{"compound": "BiLu3S6", "space_group": "P2_1/m", "method": "ML-r²SCAN", "r2SCAN gap without SOC [eV]": 2.09}
{"compound": "NbTaLi2S4", "space_group": "P-6m2", "method": "ML-r²SCAN", "electron eff. mass (ab plane) [m_0]": 0.76}
{"compound": "Ni3Co3Zr2Nd", "space_group": "P4/mbm", "method": "ML-r²SCAN", "mean ε2 over 800–2500 nm (interband only, no Drude term)": 42.3}
{"compound": "Pu4Sb3Cl", "space_group": "I4/mmm", "method": "ML-r2SCAN+rVV10", "cohesive energy per atom [eV per atom]": 4.33}
{"compound": "TiSr7N6", "space_group": "I23", "method": "ML-r²SCAN", "lattice vibrational free energy at 1000 K [meV/atom]": -321}
{"compound": "AuPdF6", "space_group": "P-1", "method": "ML-r²SCAN", "B/G": 2.73}
{"compound": "La4GeAsPd2S3", "space_group": "P4/mbm", "method": "ML-r2SCAN+rVV10", "Poisson's ratio (μ)": 0.305}
{"compound": "GaSc2C MAX phase", "method": "ML-r²SCAN", "single-crystal elastic constant C12 [GPa]": 61}